Estimates, from a fitted model

Columns: ML-estimated volume per atom [Å^3]; ML-estimated Young's modulus [GPa]; ML-estimated energy of formation [eV/atom]; ML-estimated melting point [K]; ML-estimated Debye temperature [K]
BaCaAl3, 26.6 73 -0.33 1247 329
KH6C6SClO4, 12.08 18.5 -0.59 502 266
Cs1.9Rb0.1PdCl4, 36.6 14.9 -1.68 749 133
Sr10Cu5Sc10O29, 13.16 162 -3.11 1967 456
Y9Sb5O5, 22.4 99 -2.38 2131 282
CsBiCl3 (P63/mmc, hexagonal), 34.7 21.4 -1.50 754 145
Ba9SiNi3N6O5, 19.62 72 -1.59 1508 248
YSn2Pd (Cmcm, orthorhombic), 22.3 87 -0.80 1406 236
H8BiC2NCl4O, 14.07 17.1 -0.57 470 201
Ba3Zn13, 21.5 65 -0.22 939 246
NdSb2, 28.3 80 -0.94 1488 221
Sc2Ni17, 11.86 204 -0.23 1628 433
V3CrO9, 13.87 86 -2.34 1322 425
Ca2Si3GeO9, 12.38 127 -3.03 1416 546
Ru23S6, 14.07 233 -0.09 1652 342
Ba3Ca2Si2Mo4O19, 14.18 103 -2.80 1572 383
GdTl2, 26.5 61 -0.43 1310 155
Tl2MnF6 (P21/c, monoclinic), 16.18 27.8 -2.31 723 168
Si3Ag, 18.76 114 0.06 1030 393
Tl2ZrF2(SO3)2, 16.83 35.2 -2.01 817 214
CdAsH5W2C4O4, 12.87 32.5 -0.59 770 227
As3Pb2O9, 13.82 89 -1.44 1132 320
LaNb3O9, 12.81 198 -3.11 1850 494
Nb2H8P6N8O5 (P-1, triclinic), 12.06 46.7 -1.02 731 365